Machine-learning estimates for possibly hypothetical materials (not simulated directly)

hexagonal Mg (0001) contact on cubic AlP (110) by ML-r²SCAN+rVV10 with HSE06 band edges (remark: this method failed a lab check) => n-type barrier height 0.59 eV
ZrMnP (Pnma, no. 62), paired Mn-on-Zr and Zr-on-Mn antisites, charge: 0 by ML-r2SCAN meta-GGA => site-exchange energy for two neighboring atoms 2.79 eV
LuBi2O4Cl (P4/mmm, no. 123) by ML-r2SCAN meta-GGA => formation energy from the elements -2.22 eV/atom
BiSc0.75Al0.25O3/CaSnO3 heterojunction, pseudomorphic on NdGaO3(001) by an ML model of a dielectric-dependent hybrid + spin-orbit coupling (remark: this method failed a lab check) => electron barrier from BiAl0.25Sc0.75O3 into CaSnO3 0.14 eV
GaFeIn4 (I422, no. 97) by ML-r2SCAN meta-GGA => compression modulus 60 GPa
Na0.5K0.5NbO3/NaSb0.5Ta0.5O3 heterojunction, pseudomorphic on CaZrO3(001) by an ML model of a dielectric-dependent hybrid + spin-orbit coupling (remark: this method failed a lab check) => hole barrier from K0.5Na0.5NbO3 into NaTa0.5Sb0.5O3 0.62 eV
NaGaSb4 (Pnma) by ML-r2SCAN meta-GGA (remark: without LO-TO splitting) => highest phonon wavenumber at q = 0 (without LO–TO splitting) 217 1/cm
K2Cd2OSe2 (C2/m, no. 12) by ML-HSE06 hybrid DFT => predicted energy gap 2.37 eV
LaPt3As (201) (P4/nmm, no. 129) by an ML model of the study of adsorption in HSE06+D4 (starting from r²SCAN's structures) => adsorption energy of hydrogen from HSE06 with the D4 dispersion correction -0.71 eV
double-layer LiOH by ML-r²SCAN+rVV10 (remark: this method failed a lab check) => interfacial work of separation 0.307 J/m2
glassy Ge38S26Te36 by ML-r²SCAN+rVV10 (remark: a learned potential made the glass) => formation energy -0.07 eV/atom
amorphous Sc2Si2O7 on monolayer MoS2 by ML-r²SCAN with hybrid band edges (remark: a learned potential made the glass; this method failed a lab check) => electron barrier height 2.61 eV
Ba3NiRuSbO9 (P-3m1, no. 164) by ML-r²SCAN+U => formation energy from the elements -2.24 eV/atom
glassy Mo59Si41 by ML-r2SCAN meta-GGA (remark: a learned potential made the glass; the modulus is about 15% above a fully relaxed glass's) => E-modulus 206 GPa
AcSbO4 (C2/c, no. 15) by ML-r²SCAN+U => formation energy from the elements -2.63 eV/atom
La2MgIr2 (C2/c, no. 15) by ML-r2SCAN meta-GGA => compression modulus 82 GPa